Machine-learning estimates, not calculations

surrogate DFT-HSE06 predicts that a nitrogen–nickel defect pair (N_{i}–Ni_{i}) in diamond cubic silicon has a binding energy (positive if they attract) (N_i(+1) + Ni_i(0) → N_i–Ni_i(+1)) of 0.76 eV.
estimated DFT-HSE06 gives a hafnium–manganese defect pair (Hf_{Al}–Mn_{Al}) in wurtzite aluminum nitride (P63mc, #186) (remark: shallow levels aren't counted) a transition level above valence band (+3/+2) of 0 eV.